compound & symmetry & case & method & workfunction [eV] \\
\hline
LaPd$_2$Al & Pmmn, #59 & (001)-oriented surface & ML-LDA & 2.67 \\